Estimates from a network trained on simulations for known or invented materials (not simulated directly):

With ML-r²SCAN, we obtain for Al3Zn8Co2Ir2Pd3 [R3, No. 146] a ħω_p of 3.46 eV.

Calculations on Mn and C on each other's sites in Mn2Rh2CSe [P4/nmm] (charge: 0) with ML-r²SCAN yield an E_f (close antisite pair) of 2.99 eV.

With ML-r²SCAN, we obtain for Cu with Sn in solid solution (800 K) a Gibbs energy of GB segregation of -0.60 eV.

With ML-HSE06 + spin-orbit coupling, we obtain for the CdSe/CdxMg1−xTe (x = 0.5) interface on In0.125Al0.875Sb(001) (remark: this method failed a lab check) a conduction band offset of the second layer with respect to the first layer of 1.22 eV.

Calculations on Mg0.49Al0.23Ta0.14Si0.14Ox glass with ML-HSE06 (remark: a learned potential made the glass) yield an estimated E_g including tail states of 5.18 eV.

Calculations on a dilute Co solute in Bi [R-3m] with ML-r2SCAN+rVV10 yield a solution energy relative to the elemental solute of 2.28 eV.

Calculations on SmCo(SeO3)2Cl [P-1, No. 2] with ML-r2SCAN+U yield a conduction-band effective mass of 15.3 m_0.

With ML-r²SCAN, we obtain for MgAl4 [I4/m, No. 87] a bulk elastic modulus of 77 GPa.

With ML-HSE06 + spin-orbit coupling, we obtain for the Cd0.125Mg0.875S0.9375Se0.0625/Al0.4375Ga0.5625As0.8125Sb0.1875 interface on InP(001) (remark: this method failed a lab check) a valence band offset of the first layer with respect to the second layer of -2.13 eV.

Calculations on the Se_Ba defect in BaGe7Se8 [R3m, No. 160] (in the growth that favours it most) with ML-r2SCAN+rVV10 with HSE06 band edges (remark: further charges may be stable) yield a midgap formation energy of 1.04 eV.

With ML-r²SCAN, we obtain for the Ti2NbZn2(001) surface [P-1, No. 2] a vacuum work function of 4.30 eV.

Calculations on ML BiOI in contact with TaN(110) with ML-r2SCAN+rVV10 with HSE06 band edges (remark: this method failed a lab check) yield a Schottky barrier Φ_n of -0.67 eV.

With ML-r2SCAN with HSE06's shift, we obtain for Sn–Te–Se glass (7 at.% Sn, 61 at.% Te and 32 at.% Se) (remark: a learned potential made the glass; this method failed a lab check) an estimated optical band gap E_g from the Tauc plot of 0.57 eV.

With ML-r2SCAN+rVV10, we obtain for Cu3AgP8 [P21/c, No. 14] an enthalpy of formation of -0.11 eV per atom.

With ML-HSE06, we obtain for C22H26CdN4O6 [C2] an estimated energy gap of 4.66 eV.

With ML-r2SCAN+rVV10, we obtain for a neutral Pb vacancy in Cs2Ag6Pb3S10 [P21] (Pb-rich) a defect formation energy of 2.21 eV.

With ML-r²SCAN, we obtain for La15InSi24O72 [P1, No. 1] an enthalpy of formation of -3.31 eV per atom.

With ML-r²SCAN, we obtain for Ag2ZrIn [Fm-3m, No. 225] an estimated energy gap of 0.00 eV.

Calculations on LaCr2Rh2 [I4/mmm, No. 139] with ML-r²SCAN yield a modulus of rigidity of 35.4 GPa.

Calculations on K4NaCe3S8 [R-3m, No. 166] with ML-r2SCAN+rVV10 yield an estimated energy gap of 0.00 eV.

Calculations on monolayer GaS on Cu(110) with ML-r2SCAN+rVV10 yield an unrelaxed interfacial cleavage energy of 0.75 J/m².

Calculations on the (103) surface of CsHg2 [Imma] with ML-r²SCAN yield a vacuum work function of 2.37 eV.

With ML-r²SCAN, we obtain for the TaGa2(111) surface [P42/mnm, No. 136] a vacuum work function of 4.36 eV.

Calculations on the CuHPO3·2H2O(100) surface [P21/c, No. 14] with ML-r2SCAN+rVV10 yield an ionisation energy of 6.12 eV.